These calculated values have been blurred a little, so none is exact.

According to approximate r2SCAN+rVV10 with HSE06 band edges, the electron barrier from the lower sheet into the upper for 1L-Mo₀.₇₅W₀.₂₅S₂/1L-MoTeSe equals -0.14 eV.
The metastable transition level above valence band (-3/-4) obtained with approximate PBE0 for a Hf vacancy defect (Vac(Hf)) in HfSiO₄ (hafnium silicate) (#141) (remark: v_Hf(-4) may not be converged) is 2.36 eV.
At the approximate HSE06 hybrid DFT level, the migration barrier (along [0 0 1]) for He migration by the interstitial mechanism in HfO2 (Pca21, polar orthorhombic, charge 0) is 1.3 eV.
The entry for a N–Y defect pair (N(O)–Y(Zr)) in HfZrO₄ (HZO) (#7, an ordered alloy) records the approximate r2SCAN meta-GGA binding energy (positive if they attract) (N_O(+4) + Y_Zr(-1) → N_O–Y_Zr(+3)) as about 0.76 eV.
Density functional theory with approximate r2SCAN+rVV10 with HSE06 band edges puts the hole barrier for hexagonal Ti₂AlC(0001) on top of tetragonal AgAuF₄(110) (remark: this method failed a lab check: a barrier's change between two metals on one substrate) at about 1.06 eV.
Density functional theory with approximate r2SCAN meta-GGA puts the top of the highest hop in which the guest moves for vacancy-mediated Fe diffusion on the Ga sublattice in zinc-blende gallium antimonide (3- charge state, unpaired electrons: 5) at 0.90 eV.
The entry for a N–vacancy defect pair (N(O)–Vac(O)) in α-alumina records the approximate r2SCAN meta-GGA lowest energy found relative to the nearest pair (charge +1, 3.96 Å apart) as 0.9 eV.
The short answer is that the approximate PBE0 binding energy (positive if they attract) (Al_Zr(-1) + N_O(-1) → Al_Zr–N_O(-2)) for an Al–N defect pair (Al(Zr)–N(O)) in monoclinic zirconia is about 0.39 eV.
The table lists the approximate HSE06 hybrid DFT binding energy (positive if they attract) (Fermi level at mid-gap) for As on Si's site next to interstitial Ni in diamond cubic Si (Fd-3m) as -0.24 eV.
For an orthorhombic BaTiO₃(100)/cubic MgSe(100) heterostructure, the conduction offset (film less substrate) expected from approximate r2SCAN+rVV10 with HSE06 band edges is -2.3 eV.
Result for a vacancy–H defect pair (Vac(Sb)–Hᵢ) in zinc-blende gallium antimonide (remark: v_Sb–H_i can rearrange into a lower defect; v_Sb can rearrange into a lower defect), approximate HSE06 hybrid DFT level, binding energy (positive if they attract) (Fermi level at the valence band's top): about 1.2 eV.
Evaluating the hole barrier from the first layer into the second for InAs0.8125P0.1875/In0.75Al0.0625Ga0.1875P on InP(001) with approximate HSE06+SOC gives 0.49 eV.
